Neural-network predictions for possibly hypothetical materials (not simulated directly).

RbGd$_{4}$H$_{3}$Br$_{6}$Cl$_{2}$ (P$\bar{6}$m2, No. 187) | ML-r²SCAN | formation energy -1.80 eV per atom
Mn$_{2}$GeRuO$_{6}$ (P31c, No. 159) | ML-r²SCAN | formation energy -1.68 eV per atom
MnAl5CuRu3C6 (R3) | ML-r²SCAN | formation energy -0.03 eV per atom
LaMg3HgI3Br2 (P-62m) | ML-r²SCAN+rVV10 | formation energy -1.24 eV per atom